Surrogate-model predictions

Formula & Space group & System & Functional & Result \\
\hline
tetragonal zirconia & P4₂/nmc & Mn interstitial migration, 2+ charge state & estimated r²SCAN & migration barrier 2.03 eV \\
monoclinic HfO2 & P21/c & interstitial Fe next to interstitial O & ML-HSE06 & E_bind for E_F at the CBM (> 0 is attractive) -0.05 eV \\